# A fitted model's guesses for known or invented materials (not calculations)

ML-r2SCAN on a learned potential's paths run on AlBiS3 (space group R3c), migration of the S interstitial, path: the easiest finished: barrier height for migration = 0.26 eV
ML-r2SCAN with hybrid band edges run on amorphous Y2O3 gate dielectric on Si (remark: a learned potential made the glass; this method failed a lab check) finished: ΔEc (Y2O3 minus Si) = 1.57 eV
ML-r²SCAN run on FrHgRaSb (space group F-43m) finished: static dielectric constant ε0 = 22.3
ML-r2SCAN with HSE06 band edges run on PtSn4 on AlSb(001) (remark: this method failed a lab check) finished: n-type Schottky barrier height = 0.94 eV
ML-r²SCAN run on SmZr2Mn17Pd (space group C2/c) finished: shear elastic modulus = 62 GPa
ML-HSE06 run on Cs4KO6Re (space group C2/m) finished: estimated band gap = 3.50 eV
ML-r²SCAN run on AuHfNZr2(100) surface (space group P4/mmm) finished: surface energy = 1.93 J m-2
ML-r2SCAN+rVV10 run on a-Ge31As9Te37Se23 (remark: a learned potential made the glass) finished: mass density (ρ) = 4.98 g/cm^3
ML-r²SCAN run on hollandite KO8V4 finished: estimated band gap = 0.00 eV
ML-r²SCAN run on YHfZr (space group Cmcm) finished: E_form = 0.06 eV atom⁻¹
ML-r²SCAN run on Be4KN3 (space group Cmcm) finished: shear elastic modulus = 79 GPa
ML-r2SCAN+rVV10 run on P6/mmm NdGa2(10-11) on F-43m AlAs(110) (remark: this method failed a lab check) finished: work per unit area to separate the interface into two free surfaces = 1.38 J m-2
ML-r²SCAN run on Na4NpSe5(310) surface (space group I4/m) finished: ionization potential = 5.03 eV
ML-r²SCAN run on MnSe3Te (space group P4_1) finished: shear elastic modulus = 12.7 GPa
ML-r²SCAN run on Y5Th2In2Si2C4 (space group C2) finished: estimated band gap = 0.00 eV
ML-r²SCAN run on Bi4InSb (space group P4/nmm) finished: bulk resistivity at room temperature = 49 μΩ-cm
ML-HSE06 run on Ba3AsN (space group P63/mmc), interstitial As (remark: further charges may be stable) finished: E(+/0) - E_VBM = 0.48 eV
ML-r2SCAN with HSE06's shift run on a-Sb11Ge31Te58 (remark: a learned potential made the glass; this method failed a lab check) finished: estimated Tauc optical gap = 0.45 eV
an ML model of the study of a defect (r2SCAN, against HSE06's band edges) run on GaPSZn (space group R3m), Ga-site Hf (HfGa) (remark: further charges may be stable) finished: defect formation energy at mid-gap under the most favorable growth conditions = 2.02 eV
ML-r²SCAN run on LiZn(GeO3)(OH) (space group Pmn21) finished: static dielectric constant ε0 = 6.29
ML-r²SCAN run on Be14FeVY7 (space group Pmmn) finished: plasma frequency = 2.00 eV
ML-HSE06 run on O5Ra2Y2 (space group C2/m), Ra-site Ti (TiRa) (remark: further charges may be stable) finished: E(+/0) - E_VBM = 3.79 eV
ML-r²SCAN run on HfSc6Se8 (space group Fm-3m) finished: E_form = -1.78 eV atom⁻¹
ML-r²SCAN run on LaAgAs2 (space group Pnma), (001) surface finished: ΔE_O* (r2SCAN) = -0.22 eV